Estimates, from a fitted model

Columns: ML-estimated elastic stiffness c_12 [GPa]; ML-estimated thermal conductivity [W/(m K)]; ML-estimated Debye temperature [K]
RuCuO3: 164, 6.3, 434
Bi5F9: 46.3, 4.14, 206
Ag0.99Au0.01: 92, 418, 224
Ni7O12: 109, 11.6, 498
KLiSeO4: 22.8, 1.61, 312
Fe2.925Ca0.081Mg0.069Al1.9Si2.94Ge0.06O12: 111, 4.20, 712
Pt0.97Au0.03 [Fm-3m]: 246, 58, 235
CsLiCl2: 11.6, 0.77, 198